Estimates for ideal, clean interfaces

crystal & method & remark & result \\
\hline
ZrGeTe$_4$(010) [Cmc2$_1$] with a DyCl$_3$(001) [Cmcm] overlayer & ML-estimated r2SCAN+rVV10 & - & work per unit area to separate the interface into two free surfaces 0.09 J/m2 \\
Cu$_2$CdSiTe$_4$(110) [I$\bar{4}$2m] with a CdSe(110) [F$\bar{4}$3m] overlayer & ML-estimated r2SCAN+rVV10 & - & work per unit area to separate the interface into two free surfaces 0.64 J/m2 \\
Ba$_3$P$_4$(010) [Fdd2] with a Pt$_2$Te$_3$(0001) [R$\bar{3}$m] overlayer & ML-estimated r2SCAN+rVV10 & this method failed a lab check: work of separation & work per unit area to separate the interface into two free surfaces 0.5 J/m2 \\
Hf$_5$Si$_3$(10$\bar{1}$0) [P6$_3$/mcm] with a Co$_2$MnGa(110) [Fm$\bar{3}$m] overlayer & ML-estimated r2SCAN+rVV10 & - & work per unit area to separate the interface into two free surfaces 4.16 J/m2 \\
R-3m Sb(01-15) on I41/a CaMoO4(112) & ML-estimated r2SCAN+rVV10 & this method failed a lab check: work of separation & work per unit area to separate the interface into two free surfaces 0.33 J/m2 \\
YPd$_3$(100) [Pm$\bar{3}$m] with a CuTe(001) [Pmmn] overlayer & ML-estimated r2SCAN+rVV10 & - & work per unit area to separate the interface into two free surfaces 1.87 J/m2 \\
RbSmO$_2$(10$\bar{1}$4) [R$\bar{3}$m] with a TaB$_2$(0001) [P6/mmm] overlayer & ML-estimated r2SCAN+rVV10 & this method failed a lab check: work of separation & work per unit area to separate the interface into two free surfaces 1.31 J/m2 \\
CaAg(010) [Cmcm] with a Ta$_2$AlC(0001) [P6$_3$/mmc] overlayer & ML-estimated r2SCAN+rVV10 & - & work per unit area to separate the interface into two free surfaces 2.24 J/m2 \\
Mg$_2$Ge(110) [Fm$\bar{3}$m] with a RbNdSe$_2$(10$\bar{1}$4) [R$\bar{3}$m] overlayer & ML-estimated r2SCAN+rVV10 & - & work per unit area to separate the interface into two free surfaces 0.79 J/m2 \\
P2/c GdTaO4(001) on R-3 ZnSnF6(01-12) & ML-estimated r2SCAN+rVV10 & - & work per unit area to separate the interface into two free surfaces 1.22 J/m2 \\
KZnF$_3$(110) [Pm$\bar{3}$m] with an Ag$_2$SeO$_4$(011) [Fddd] overlayer & ML-estimated r2SCAN+rVV10 & - & work per unit area to separate the interface into two free surfaces 0.76 J/m2 \\
InPS$_{4}$ (100) [I-4] grown on lanthanum chromite (110) [Pnma] & ML-estimated r2SCAN+rVV10 & - & work per unit area to separate the interface into two free surfaces 1.24 J/m2 \\
P-62m Pd2Si(10-10) on I41/amd ThSiO4(100) & ML-estimated r2SCAN+rVV10 & this method failed a lab check: work of separation & work per unit area to separate the interface into two free surfaces 1.27 J/m2 \\
R-3m RbLaS2(10-14) on P42/mnm MnF2(101) & ML-estimated r2SCAN+rVV10 & - & work per unit area to separate the interface into two free surfaces 0.63 J/m2 \\
Mo-ended Mo$_2$B(001)/Cr(110) interface & ML-estimated r2SCAN+rVV10 & this method has passed no lab check, and failed one on pairs that react & reversible work per unit area to separate the interface into two free surfaces 4.99 J/m2 \\
NbAs(103) [I4$_1$md] with a Sr$_2$Nb$_5$O$_9$(001) [P4/mmm] overlayer & ML-estimated r2SCAN+rVV10 & - & work per unit area to separate the interface into two free surfaces 1.42 J/m2 \\